Surrogate-model predictions

ML-predicted DFT-HSE06 predicts that a complex of beryllium replacing aluminum and hydrogen at an interstitial site in θ-aluminum(III) oxide (space group C2/m) (remark: shallow levels aren't counted) has an E(+/0) - E_VBM of 0.26 eV.
ML-predicted DFT-HSE06 predicts that a complex of arsenic replacing aluminum and scandium replacing aluminum in 2H-aluminium nitride has an association energy ((As_Al-Sc_Al)⁺ formed from As_Al⁺ + Sc_Al⁰, > 0 is attractive) of 0.21 eV.
ML-predicted DFT-r2SCAN gives Fe migration by the interstitial mechanism in ZnO (space group P63mc) (wurtzite, charge +1) a migration barrier of 0.49 eV.
estimated DFT-HSE06 predicts that cobalt hopping between interstitial positions in bixbyite diindium trioxide (net charge 0) has a migration barrier of 0.58 eV.
ML-estimated DFT-HSE06 gives Sb migration by the interstitial mechanism in CdTe (space group F-43m) (zinc-blende, charge +1) a migration barrier of 0.58 eV.
ML-estimated DFT-HSE06 predicts that H on C's site next to P on Si's site in 4H-SiC (space group P63mc) (remark: shallow levels aren't counted) has an E(+/0) - E_VBM of 0.64 eV.
ML-predicted DFT-r2SCAN gives sulfur hopping between interstitial positions in rhombohedral yttrium oxide fluoride (doubly negative) a migration barrier of 1.6 eV.
estimated DFT-HSE06 gives a complex of fluorine replacing tellurium and yttrium replacing zinc in cubic ZnTe (zinc telluride) (space group F-43m) an association energy (neutral pair from neutral constituents, > 0 is attractive) of 2.15 eV.
estimated DFT-HSE06 predicts that interstitial Be next to interstitial Cu in 2H-WSe2 (space group P63/mmc) has an association energy ((Be_i-Cu_i)²⁺ formed from Be_i⁺ + Cu_i⁺, > 0 is attractive) of -0.23 eV.
ML-predicted DFT-HSE06 predicts that F on P's site next to Sn on Ga's site in zinc-blende GaP (space group F-43m) (remark: shallow levels aren't counted) has an E(2+/+) - E_VBM of 0.3 eV.
ML-estimated DFT-HSE06 predicts that a complex of carbon replacing oxygen and scandium replacing magnesium in cubic MgO (magnesium monoxide) (space group Fm-3m) (remark: shallow levels aren't counted) has an E_CBM - E(5+/3+) of 5.39 eV.
ML-DFT-HSE06 gives a complex of nickel at an interstitial site and the zirconium self-interstitial in baddeleyite (zirconium(IV) oxide) an association energy ((Ni_i-Zr_i)⁴⁺ formed from Ni_i⁺ + Zr_i³⁺, > 0 is attractive) of 0.17 eV.
ML-predicted DFT-HSE06 gives a complex of indium replacing silicon and magnesium replacing silicon in beta-trisilicon tetranitride (remark: shallow levels aren't counted) an E(-/2-) - E_VBM of 1.37 eV.
ML-DFT-HSE06 predicts that cobalt hopping between interstitial positions in diamond-cubic germanium (net charge 0) has a migration barrier of 0.12 eV.
surrogate DFT-HSE06 predicts that antimony hopping between interstitial positions in garnet Y3Al5O12 (singly positive) has a migration barrier of 0.75 eV.
estimated DFT-HSE06 gives a complex of lutetium replacing gallium and potassium at an interstitial site in wurtzite gallium mononitride (space group P6_3mc) an association energy (neutral pair from neutral constituents, > 0 is attractive) of 0.11 eV.
surrogate DFT-HSE06 predicts that a complex of beryllium replacing hafnium and calcium replacing hafnium in baddeleyite-type hafnium(IV) oxide (remark: shallow levels aren't counted) has an E(+/0) - E_VBM of 0.6 eV.
ML-predicted DFT-HSE06 gives interstitial Co next to interstitial Cr in diamond cubic Si (space group Fd-3m) an association energy (neutral pair from neutral constituents, > 0 is attractive) of 0.58 eV.
ML-predicted DFT-HSE06 gives a complex of molybdenum replacing scandium and potassium at an interstitial site in C-type scandium sesquioxide an association energy ((Mo_Sc-K_i)³⁺ formed from Mo_Sc²⁺ + K_i⁺, > 0 is attractive) of -0.32 eV.
ML-predicted DFT-HSE06 gives a complex of an oxygen antisite on the nitrogen site and zirconium replacing silicon in orthorhombic Si2N2O (disilicon dinitride oxide) (space group Cmc2_1) an association energy (neutral pair from neutral constituents, > 0 is attractive) of 1.19 eV.
ML-DFT-HSE06 gives a complex of zinc replacing gallium and chlorine at an interstitial site in β-gallium sesquioxide (remark: shallow levels aren't counted) an E(+/0) - E_VBM of 0.65 eV.
ML-DFT-HSE06 gives a complex of strontium replacing silicon and vanadium at an interstitial site in alpha-quartz silicon(IV) oxide (remark: shallow levels aren't counted) an E(2+/+) - E_VBM of 0.78 eV.
ML-DFT-HSE06 predicts that a complex of carbon replacing boron and niobium replacing boron in h-boron nitride has an association energy ((C_B-Nb_B)⁺ formed from C_B⁺ + Nb_B⁰, > 0 is attractive) of 0.74 eV.
ML-estimated DFT-HSE06 predicts that a complex of the carbon self-interstitial and lithium at an interstitial site in cubic diamond (carbon) has an association energy ((C_i-Li_i)⁻ formed from C_i⁻ + Li_i⁰, > 0 is attractive) of 5.38 eV.